Surrogate-model predictions

surrogate r²SCAN+rVV10 run on hexagonal BaAgP (101̄2) covered by orthorhombic BaAu₂P₄ (011) finished: work of separation W_sep = 1.18 J/m2
surrogate r²SCAN+rVV10 run on trigonal Ti₂O (011̄1) covered by L12 CuAu₃ (111) finished: work of separation W_sep = 2.96 J/m2
surrogate r²SCAN+rVV10 run on trigonal Sb₂Te (0001) covered by tetragonal Hf₃Si₂ (100) finished: work of separation W_sep = 2.05 J/m2
surrogate r²SCAN+rVV10 run on film of Zr (0001) on B-type pentoxide-structured Ta₂O₅ (100) (remark: this method failed a lab check: a work of adhesion's change between two substrates) finished: work of separation W_sep = 3.08 J/m2
surrogate r²SCAN+rVV10 run on P-3m1 SiTe2(01-11) on I4/mmm K2UO4(001) (remark: this method failed a lab check: work of separation) finished: work of separation W_sep = 0.19 J/m2
surrogate r²SCAN+rVV10 run on fcc Ag (111) covered by hexagonal YCu₅ (101̄0) finished: work of separation W_sep = 2.39 J/m2
surrogate r²SCAN+rVV10 run on P63/mmc Ti2AlC(0001) on Fm-3m SrO(100) (remark: this method failed a lab check: work of separation) finished: work of separation W_sep = 0.85 J/m2
surrogate r²SCAN+rVV10 run on cubic SrSe (100) covered by hexagonal Zr₃Al₃C₅ (0001) (remark: this method failed a lab check: work of separation) finished: work of separation W_sep = 0.66 J/m2
surrogate r²SCAN+rVV10 run on tetragonal TiAlN₂ (001) [rock salt (100)] covered by bcc V (110) finished: work of separation W_sep = 4.05 J/m2
surrogate r²SCAN+rVV10 run on hexagonal Ru₇B₃ (101̄0) covered by fcc Au (100) finished: work of separation W_sep = 3.08 J/m2
surrogate r²SCAN+rVV10 run on fcc Au (111) covered by L12 ThRh₃ (100) finished: work of separation W_sep = 3.16 J/m2
surrogate r²SCAN+rVV10 run on cubic V₃Sb (110) covered by bcc Nb (110) finished: work of separation W_sep = 4.67 J/m2
surrogate r²SCAN+rVV10 run on fcc Ni (100) covered by monoclinic NbAs₂ (201̄) finished: work of separation W_sep = 3.34 J/m2
surrogate r²SCAN+rVV10 run on cubic PbSe (110) covered by trigonal CaMg₂As₂ (0001) finished: work of separation W_sep = 0.64 J/m2
surrogate r²SCAN+rVV10 run on tetragonal NbP (101) covered by tetragonal NbAs (101) finished: work of separation W_sep = 3.93 J/m2
surrogate r²SCAN+rVV10 run on Pm-3n V3Sn(100) on Pm-3n Nb3Ge(110) finished: work of separation W_sep = 4.33 J/m2
surrogate r²SCAN+rVV10 run on cubic TiNiSn (110) covered by cubic PrB₆ (111) (remark: this method failed a lab check: work of separation) finished: work of separation W_sep = 2.31 J/m2
surrogate r²SCAN+rVV10 run on Fm-3m YSe(100) on Cmcm V2B3(111) finished: work of separation W_sep = 2.12 J/m2
surrogate r²SCAN+rVV10 run on cubic Si (110) covered by orthorhombic Nb₂C (201) (remark: this method failed a lab check: work of separation) finished: work of separation W_sep = 3.56 J/m2
surrogate r²SCAN+rVV10 run on hexagonal Li₃P (101̄0) covered by bcc V (110) (remark: this method failed a lab check: work of separation) finished: work of separation W_sep = 1.43 J/m2
surrogate r²SCAN+rVV10 run on trigonal GeO₂ (101̄0) covered by orthorhombic Ge₂ON₂ (110) finished: work of separation W_sep = 3.43 J/m2
surrogate r²SCAN+rVV10 run on rock-salt NaI (100) covered by tetragonal RbAlF₄ (001) finished: work of separation W_sep = 0.14 J/m2
surrogate r²SCAN+rVV10 run on hexagonal K₃P (101̄0) covered by orthorhombic SiS₂ (100) finished: work of separation W_sep = 0.34 J/m2
surrogate r²SCAN+rVV10 run on tetragonal AlGaAs₂ (001) [zincblende (100)] covered by tetragonal BaWO₄ (001) finished: work of separation W_sep = 0.74 J/m2